Estimates, from a fitted model

# ML-estimated electron work function [electron volts]; ML-estimated hardness [GPa]; ML-estimated polycrystalline bulk modulus [GPa]
CaSiAs₂SnO₁₀, 5.76, 6.3, 82
Ge₀.₉₅Bi₀.₀₅, 4.67, 5.3, 68
neodymium strontium boride (Nd₀.₁₄Sr₀.₈₆B₆), 2.80, 29.1, 162
CePr₂Ni₄ intermetallic, 2.84, 3.54, 73
orthorhombic Ga₀.₂₅Zn₀.₇₅ intermetallic (#64), 4.24, 3.30, 75
PZr2S2N3, 4.97, 8.0, 114
SnSrS2, 4.12, 1.74, 43.6
Nd0.2La0.8Se3, 4.70, 2.06, 50
praseodymium cerium boride (Pr₀.₈Ce₀.₂B₅.₈₇), 2.54, 27.5, 170
In₀.₆₅Te₃Bi₁.₃₅, 5.15, 0.73, 35.2
HZnC2ON3, 5.37, 2.32, 22.0
zirconium bismuth selenide (Zr₃Bi₄Se₁₂), 5.42, 1.39, 36.1
Mo₃Mg intermetallic, 4.14, 5.8, 181
cadmium gallium telluride (CdGaTe), 4.57, 1.27, 36.5
zirconium phosphide (Zr₀.₂P₀.₈), 4.64, 7.9, 97
Zn₆Cl₂O₅, 5.19, 3.02, 77